# Properties predicted by machine learning for possibly hypothetical materials

| formula | symmetry | case | method | remark | result |
|---|---|---|---|---|---|
| AlFe6Ir | Cmmm | (130) slab | ML-RPBE | - | RPBE ΔE_ads(*O) -0.77 eV |
| Cu3GaIn4Se11Ti3 | P21/m | - | ML-r2SCAN | - | effective mass of holes 1.05 m0 |
| MnMo2S6 | P4122 | - | an ML model of an optimally tuned hybrid with spin-orbit coupling | - | estimated energy gap 0.84 eV |
| PdSn/In2AsP(001) Schottky contact | - | - | ML-r2SCAN | - | γ_int 0.78 J m⁻² |
| NaAgTe2S7 | Pccm | - | ML-HSE06 | - | high-frequency dielectric constant 6.56 |
| Hf3Ge2 on SiGe(001) | - | - | ML-r2SCAN with HSE06 band edges | this method failed a lab check | E_c − E_F at the interface 0.53 eV |
| PdSe | R-3m | - | ML-r2SCAN+rVV10 | - | formation energy per atom -0.28 eV/atom |
| BaMg2O7Sn2 | Imm2 | (101) slab, from the bulk band edges | ML-HSE06 | - | ionization energy 6.07 eV |